Estimates from a network trained on simulations (not simulated directly)

With ML-r2SCAN on a learned potential's paths, we obtain for interstitial Ti (Ti_i) diffusion in Ti3Fe9Ge4 (space group P63/mmc, hexagonal) (path: the easiest) a diffusion energy barrier of 0.89 eV.
Calculations on Ba3Tb4O9 (space group Cm) with ML-r2SCANh (remark: without LO-TO splitting) yield a highest Γ-point phonon frequency of 637 cm-1.